Rough figures, taken from calculations and perturbed at random

LiTaO3 (R3c), Zn migration by the interstitial mechanism, rhombohedral, charge +2 | approximate DFT (r2SCAN) | migration energy barrier E<sub>m</sub> parallel to the (0 0 1) plane 1.74 eV
SiC (F-43m), H migration by the interstitial mechanism, 3C, charge +1 | approximate DFT (r2SCAN) | 3D migration barrier 0.97 eV
SnO2 (P42/mnm), As migration by the interstitial mechanism, rutile, charge +5 | approximate DFT (r2SCAN) | energy barrier for migration along [0 0 1] 0.92 eV
hexagonal La<sub>2</sub>O<sub>3</sub>, Zr diffusing interstitially, net charge +4 | approximate hybrid DFT (HSE06) | migration energy barrier E<sub>m</sub> parallel to the (0 0 1) plane 1.11 eV
diamond-cubic Si, Fe diffusing interstitially, net charge 0, unpaired electrons: 2 | approximate hybrid DFT (HSE06) | 3D migration barrier 0.84 eV
rutile GeO<sub>2</sub>, Fe diffusing interstitially, triply positive, unpaired electrons: 1 | approximate DFT (r2SCAN) (remark: By the program's test, r2SCAN's top is a crossing of two electronic states, and not a smooth saddle; If the spin changes on the way, to 3 unpaired electrons, the barrier in r2SCAN in the smaller cell could be as low as 1.03 eV; If the spin changes on the way, to 5 unpaired electrons, the barrier in r2SCAN could be as low as 0.42 eV; In HSE06 the form with 5 unpaired electrons is 0.19 eV lower, and its own barrier is 0.32 eV) | energy barrier for migration along [0 0 1] 1.48 eV
Sc2O3 (Ia-3), Ni migration by the interstitial mechanism, bixbyite, charge 0 | approximate hybrid DFT (HSE06) | 3D migration barrier 1.14 eV